Formula & Symmetry & Theory & Zero-frequency electronic refractive index \\
\hline
cubic KF & Fm-3m, cubic & ML-r²SCAN+rVV10 shifted to the HSE06 gap & 1.39 \\
triclinic Sr3MgV2P2O14 & P1, triclinic & ML-r²SCAN+U shifted to the HSE06 gap & 1.8 \\
CuSc2InS4 & R3m & ML-r²SCAN+rVV10 shifted to the HSE06 gap & 2.9 \\
CsNpAgTe2S & Cmcm & ML-r²SCAN+rVV10 shifted to the HSE06 gap & 2.7 \\
monoclinic BaGa2Sb2O7 & P21/c, monoclinic & ML-r²SCAN shifted to the HSE06 gap & 1.9 \\
trigonal Rb2Zr(OH)6 & P-3, trigonal & ML-r²SCAN+rVV10 shifted to the HSE06 gap & 1.6 \\
tetragonal CsSrYS3 & P41, tetragonal & ML-r²SCAN shifted to the HSE06 gap + spin-orbit coupling & 2.1 \\
cubic Ca9TmSn3BiTe15 & Pm-3m, cubic & ML-r²SCAN shifted to the HSE06 gap & 3.4 \\